β-Al₀.₅In₀.₂₅Ga₁.₂₅O₃/β-Al₀.₇₅In₀.₂₅GaO₃ interface, (010) orientation, at the in-plane lattice constant of β-Ga₂O₃ by an ML model of a dielectric-dependent hybrid+SOC (remark: this method failed a lab check) => electron barrier from the first layer into the second 0.29 eV
LaAl0.5In0.5O3/Sr0.5Pb0.5TiO3 on KNbO3(001) by an ML model of a dielectric-dependent hybrid+SOC (remark: this method failed a lab check) => electron barrier from the first layer into the second -2.63 eV
β-AlGaO₃/β-(In₀.₁₂₅Ga₀.₈₇₅)₂O₃ interface, (010) orientation, at the in-plane lattice constant of β-Al₀.₇₅Ga₁.₂₅O₃ by an ML model of a dielectric-dependent hybrid+SOC (remark: this method failed a lab check) => electron barrier from the first layer into the second -1.42 eV
BiAlO₃/La₀.₅Y₀.₅Al₀.₂₅Sc₀.₇₅O₃ interface, (001) orientation, at the in-plane lattice constant of SrTiO₃ by an ML model of a dielectric-dependent hybrid+SOC (remark: this method failed a lab check) => electron barrier from the first layer into the second 2.97 eV
Ca₀.₅Pb₀.₅Zr₀.₂₅Ti₀.₇₅O₃/Ca₀.₅Pb₀.₅SnO₃ interface, (001) orientation, at the in-plane lattice constant of SrZrO₃ by an ML model of a dielectric-dependent hybrid+SOC (remark: this method failed a lab check) => electron barrier from the first layer into the second 0.25 eV
KTaO3/LaAl0.25Sc0.75O3 on BaZrO3(001) by an ML model of a dielectric-dependent hybrid+SOC (remark: this method failed a lab check) => electron barrier from the first layer into the second 2.37 eV
NaNbO₃/Sr₀.₅Ca₀.₅TiO₃ interface, (001) orientation, at the in-plane lattice constant of KTa₀.₅Nb₀.₅O₃ by an ML model of a dielectric-dependent hybrid+SOC (remark: this method failed a lab check) => electron barrier from the first layer into the second 0.48 eV
β-In0.25Ga1.75O3/β-AlGaO3 on β-AlSc0.25Ga0.75O3(−201) by an ML model of a dielectric-dependent hybrid+SOC (remark: this method failed a lab check) => electron barrier from the first layer into the second 1.04 eV
La₀.₅Bi₀.₅InO₃/YGa₀.₅In₀.₅O₃ interface, (001) orientation, at the in-plane lattice constant of SrHf₀.₅Sn₀.₅O₃ by an ML model of a dielectric-dependent hybrid+SOC (remark: this method failed a lab check) => electron barrier from the first layer into the second 0.30 eV
La0.5Bi0.5GaO3/BaTiO3 on Ba0.5Sr0.5HfO3(001) by an ML model of a dielectric-dependent hybrid+SOC (remark: this method failed a lab check) => electron barrier from the first layer into the second -1.08 eV
PbHf₀.₂₅Ti₀.₇₅O₃/BiLuO₃ interface, (001) orientation, at the in-plane lattice constant of CaHf₀.₂₅Sn₀.₇₅O₃ by an ML model of a dielectric-dependent hybrid+SOC (remark: this method failed a lab check) => electron barrier from the first layer into the second 1.38 eV
SrSn₀.₅Ti₀.₅O₃/KNbO₃ interface, (001) orientation, at the in-plane lattice constant of SrHfO₃ by an ML model of a dielectric-dependent hybrid+SOC (remark: this method failed a lab check) => electron barrier from the first layer into the second -1.67 eV
Sr₀.₅Ca₀.₅HfO₃/Ba₀.₅Sr₀.₅ZrO₃ interface, (001) orientation, at the in-plane lattice constant of SrZrO₃ by an ML model of a dielectric-dependent hybrid+SOC (remark: this method failed a lab check) => electron barrier from the first layer into the second -0.86 eV
SrSn₀.₂₅Ti₀.₇₅O₃/Ba₀.₅Ca₀.₅ZrO₃ interface, (001) orientation, at the in-plane lattice constant of PrScO₃ by an ML model of a dielectric-dependent hybrid+SOC (remark: this method failed a lab check) => electron barrier from the first layer into the second 1.39 eV
LaInO₃/PbZr₀.₇₅Sn₀.₂₅O₃ interface, (001) orientation, at the in-plane lattice constant of NaSbO₃ by an ML model of a dielectric-dependent hybrid+SOC (remark: this method failed a lab check) => electron barrier from the first layer into the second -1.43 eV
Ba₀.₅Ca₀.₅Zr₀.₇₅Ge₀.₂₅O₃/AgTaO₃ interface, (001) orientation, at the in-plane lattice constant of AgNbO₃ by an ML model of a dielectric-dependent hybrid+SOC (remark: this method failed a lab check) => electron barrier from the first layer into the second -1.62 eV
KTa₀.₂₅Sb₀.₇₅O₃/YInO₃ interface, (001) orientation, at the in-plane lattice constant of Ba₀.₅Pb₀.₅SnO₃ by an ML model of a dielectric-dependent hybrid+SOC (remark: this method failed a lab check) => electron barrier from the first layer into the second 2.51 eV
KSbO₃/YLuO₃ interface, (001) orientation, at the in-plane lattice constant of SrTiO₃ by an ML model of a dielectric-dependent hybrid+SOC (remark: this method failed a lab check) => electron barrier from the first layer into the second 3.95 eV
β-Al₁.₂₅In₀.₂₅Ga₀.₅O₃/β-(Al₀.₁₂₅Ga₀.₈₇₅)₂O₃ interface, (010) orientation, at the in-plane lattice constant of β-Al₀.₅Ga₁.₅O₃ by an ML model of a dielectric-dependent hybrid+SOC (remark: this method failed a lab check) => electron barrier from the first layer into the second -0.49 eV
CaSnO3/Ba0.5Sr0.5Ti0.25Ge0.75O3 on BaTi0.75Ge0.25O3(001) by an ML model of a dielectric-dependent hybrid+SOC (remark: this method failed a lab check) => electron barrier from the first layer into the second -0.42 eV
KNbO₃/Ba₀.₅Ca₀.₅ZrO₃ interface, (001) orientation, at the in-plane lattice constant of BaSnO₃ by an ML model of a dielectric-dependent hybrid+SOC (remark: this method failed a lab check) => electron barrier from the first layer into the second 2.24 eV
PbHfO₃/Sr₀.₅Ca₀.₅ZrO₃ interface, (001) orientation, at the in-plane lattice constant of LaInO₃ by an ML model of a dielectric-dependent hybrid+SOC (remark: this method failed a lab check) => electron barrier from the first layer into the second 1.31 eV
CaSnO₃/SrZr₀.₅Sn₀.₅O₃ interface, (001) orientation, at the in-plane lattice constant of NdGaO₃ by an ML model of a dielectric-dependent hybrid+SOC (remark: this method failed a lab check) => electron barrier from the first layer into the second 1.81 eV
LaScO₃/SrHf₀.₇₅Sn₀.₂₅O₃ interface, (001) orientation, at the in-plane lattice constant of SrZr₀.₅Sn₀.₅O₃ by an ML model of a dielectric-dependent hybrid+SOC (remark: this method failed a lab check) => electron barrier from the first layer into the second -0.09 eV